Estimates for ideal, clean interfaces

We ran estimated r2SCAN+rVV10 on Hf3Ge2(110) on top of CaCrO4(101) (remark: this method failed a lab check: work of separation) and found that its work of separation per unit area is 2.81 J m-2.